Learned estimates of DFT results (not simulated directly):

Compound & Space group & Case & Functional & Remark & Result \\
\hline
Ru$_2$IrS$_6$ & Pmma & (001) surface plane & ML-RPBE & - & DFT (RPBE) adsorption energy for Cl* -0.1 eV \\
NaIr(SO$_4$)$_2$ & C2/m & (001) surface plane, from the bulk band edges & ML-HSE06 & - & ionization potential 5.4 eV \\
Na(110) deposited on ZrSiO$_4$(100) (zircon type) & - & - & ML-r2SCAN+rVV10 & this method failed a lab check & ideal work of separation (W$_{sep}$) 0.7 J m⁻² \\
amorphous B$_{19}$C$_{41}$O$_5$Si$_{35}$ (mass density 2.226 g cm⁻³) & - & - & ML-r2SCAN & a learned potential made the glass & DC dielectric constant 11 \\
Ag$_2$MgSn$_2$Cl$_8$ & F222 & - & ML-HSE06 & - & predicted band gap 3.7 eV \\
Y$_2$Zr$_2$O$_5$S$_2$ & I4/mmm & Sc substituting for Y (Sc$_\text{Y}$), in the growth that favours it most & ML-r2SCAN with HSE06 band edges & further charges may be stable & defect formation energy E^f for a mid-gap Fermi level 0.4 eV \\
Tl$_3$YbS$_3$ & P2$_1$/m & - & ML-DD-RSH-CAM & - & predicted band gap 1.4 eV \\
AlP/AlAs0.75P0.25 on GaAs(110) & - & - & ML-HSE06+SOC & this method failed a lab check & conduction band offset E$_c$(second layer) − E$_c$(first layer) 0.2 eV \\
Ti$_3$Pt$_5$ in contact with AlN(0001) & - & - & ML-r2SCAN & - & specific interface energy γ$_i$ 2.2 J m⁻² \\
ordered HfGe$_{0.75}$Si$_{0.25}$ & Pm & - & ML-r2SCAN & - & formation enthalpy -0.7 eV/atom \\
Sr12RhAu6 & R-3 & - & ML-r2SCAN & - & G-modulus 10 GPa \\
TiPt$_3$ in contact with GaAs(110) & - & - & ML-r2SCAN with HSE06 band edges & this method failed a lab check & Φ$_{Bn}$ 0.6 eV \\
Ba$_2$O(SeO$_4$) & P2$_1$/c & - & ML-r2SCAN & - & effective mass of electrons 0.7 mₑ \\
NdSi2F11 & Ibam, no. 72 & - & ML-r2SCAN & - & static k value 4.8 \\
amorphous Ba$_{0.51}$Ta$_{0.49}$O$_{1.735}$ & - & - & ML-r2SCAN+rVV10 & a learned potential made the glass & density (d) 6.5 g/cm³ \\
Rb$_2$MgAt$_4$ & I4/mmm & (100) surface plane & ML-r2SCAN & - & ionization potential 5.5 eV \\
NdCuGa & P6$_3$mc & - & ML-HSE06 & 4f levels left out & predicted band gap 0.0 eV \\
LaMgGaTe$_4$ & Ama2 & - & ML-HSE06 & - & predicted band gap 1.4 eV \\
LiZn2InS4 & I-42m & In vacancy & ML-r2SCAN+rVV10 with HSE06 band edges & further charges may be stable & acceptor ionization energy (0/−) 1.5 eV \\
KAtCl$_4$ & I4/mcm & temperature: 300 & ML-r2SCAN+D4 & - & direction-averaged phonon thermal conductivity of the isotopically pure crystal at 300 K from the Boltzmann transport equation with r2SCAN 0.6 W/(m·K) \\
amorphous Y$_{0.51}$Si$_{0.49}$O$_{1.745}$ & - & - & ML-HSE06 & a learned potential made the glass & predicted bandgap energy with band tails included 5.7 eV \\
B$_2$Ta$_2$In & P4$_2$/mnm & - & ML-r2SCAN & - & unscreened plasma frequency 3.8 eV \\
ZrNCl monolayer on an IrTe$_2$ electrode & - & - & ML-r2SCAN+rVV10 & - & work of adhesion W$_{adh}$ for rigid separation 0.2 J m⁻² \\
ordered CaYMg$_{0.4}$Zn$_{1.6}$ & P$\bar{6}$2m & - & ML-r2SCAN & - & compression modulus 43 GPa \\
V$_{12}$MgSn$_3$ & Pmmm & - & ML-r2SCAN & - & formation enthalpy -0.1 eV/atom \\
CsTlAl$_2$Cl$_8$ & Pca2$_1$ & - & ML-r2SCAN+rVV10 & - & predicted band gap 5.3 eV \\
CuAu-I-type MnPt(101)/orthorhombic Tl$_2$BeF$_4$(001) interface & - & - & ML-r2SCAN+rVV10 with HSE06 band edges & this method failed a lab check & Φ$_{Bn}$ 2.1 eV \\
Ru$_2$TiGa & Fm$\bar{3}$m & - & ML-r2SCAN & - & predicted band gap 0.0 eV \\
MgSrZnSb$_2$ & Cmc2$_1$ & (010) surface plane, from the bulk band edges & ML-r2SCAN+rVV10 & - & ionization potential 3.3 eV \\
La2NiAgSc & P21/m & (001) surface & ML-r2SCAN & - & surface energy 0.9 J m⁻² \\
amorphous Al$_{0.41}$Si$_{0.36}$Y$_{0.13}$Mg$_{0.1}$O$_{1.63}$ & - & - & ML-r2SCAN & a learned potential made the glass & predicted bandgap energy with band tails included 4.4 eV \\
amorphous Si0.8Dy0.2O1.9 on GaN & - & - & ML-r2SCAN with hybrid band edges & a learned potential made the glass; this method failed a lab check; 4f levels left out & electron tunneling barrier 3.5 eV \\